Compound, Space group, System, Theory, Remark, Result
Sr2SiO4, C2/c, -, ML-r²SCAN, -, electronic permittivity by r2SCAN 2.97
Er₂PCl₂, "P3̄m1, no. 164", -, ML-r²SCAN, -, bulk modulus 27.3 GPa
"AlAs (110) on top of SrSiO₃ (100), fit 2", -, -, ML-r2SCAN+rVV10, this method failed a lab check, work of separation 0.81 J/m²
CeGdO₂S, "P3m1, no. 156", -, ML-r²SCAN, without LO-TO splitting, highest zone-center phonon 467 cm⁻¹
Re, "P6₃/mmc, no. 194", single indium impurity atom, ML-r²SCAN, -, heat of solution from its element 1.60 eV
amorphous 33.3Al₂O₃·42.7SiO₂·24TiO₂, -, -, ML-r2SCAN+rVV10, a learned potential made the glass, formation energy -3.12 eV/atom
ordered Ba₀.₇₅Ca₀.₂₅Al, "P4/mmm, no. 123", -, ML-r²SCAN, -, estimated band gap 0.00 eV
ZnInAsSe, "R3m, no. 160", "In–Zn antisite pair, charge: 0", ML-r²SCAN, -, energy to exchange two nearby atoms 0.13 eV
HfNbS₄, "Ibam, no. 72", (010) surface, ML-r2SCAN+rVV10, -, surface energy 0.25 J/m²
Cs3Li3Sb2PSe9, C2/c, -, ML-r2SCANh, -, estimated band gap 2.20 eV
CsLiNpS₃, "Cmcm, no. 63", "(010) surface, from the bulk band edges", ML-HSE, -, ionization energy 3.58 eV
Cu₂Ti₄O₉, "C2/m, no. 12", -, ML-r²SCAN, -, estimated band gap 1.28 eV